Estimated by a model fitted to DFT

[ML-predicted r²SCAN+rVV10] Ga2Te5(121)/CuGaO2(01-12): separation work = 0.57 J/m2
[ML-predicted r²SCAN+rVV10] RbO(001)/TlBiS2(0001): separation work = 0.42 J/m2
[ML-predicted r²SCAN+rVV10] Pnma La2TiO5(100) on P4/nmm BiOCl(001): separation work = 0.77 J/m2
[ML-predicted r²SCAN+rVV10] TaSb2(10-1)/HfC(100): separation work = 0.89 J/m2